Fe$_{2}$Hg$_{6}$Mg$_{3}$S$_{8}$Se$_{4}$ in R3, native S interstitial / ML-r2SCAN+rVV10 with HSE06 band edges (remark: further charges may be stable) / transition level above valence band (+1/0) 0.5 eV
InAlP (In content 37.5%)/Al$_{0.5}$Ga$_{0.5}$As$_{0.6875}$Sb$_{0.3125}$ interface on a (001) GaAs substrate / ML-HSE06 + spin-orbit coupling (remark: this method failed a lab check) / hole barrier from the first layer into the second -1.1 eV
BeCdSi₂P₄ in I4̄2m, tetragonal / ML-HSE06+D3 / electronic permittivity 9
MgFeV2O8 in P-3 / ML-r2SCAN+U / bulk modulus 38 GPa
amorphous Ti$_{29.19}$Nb$_{2.99}$Pb$_{1}$O$_{66.83}$ / ML-DFT (r2SCAN) (remark: a learned potential made the glass) / static dielectric constant 32
(111)-oriented MnMoO$_{6}$Se surface in P2$_{1}$2$_{1}$2, from the bulk band edges / ML-r2SCAN+U / ionization energy 7.0 eV
a-In$_{0.7}$Ti$_{0.3}$O$_{1.65}$ gate dielectric on GaN / ML-r2SCAN with hybrid band edges (remark: a learned potential made the glass; this method failed a lab check) / electron barrier -0.7 eV
amorphous Sn52Zn25In13W10 oxide / ML-r2SCAN+rVV10 (remark: a learned potential made the glass) / Young's modulus 109 GPa